Estimates for ideal, clean interfaces

- TiAl₃(101)/TiSi₂(010) (Cmcm) stack: ML-predicted r2SCAN+rVV10 ideal work of separation (W_sep) 3.41 J m-2
- P63/mcm Hf5Ge3(10-11) on P21/m ZrTe3(001): ML-predicted r2SCAN+rVV10 ideal work of separation (W_sep) 1.98 J m-2
- ScB₂(0001)/tetragonal BaTiO₃(100) stack: ML-predicted r2SCAN+rVV10 (remark: this method failed a lab check: work of separation) ideal work of separation (W_sep) 2.91 J m-2
- Pt₂Si(100)/In(110) stack: ML-predicted r2SCAN+rVV10 ideal work of separation (W_sep) 2.25 J m-2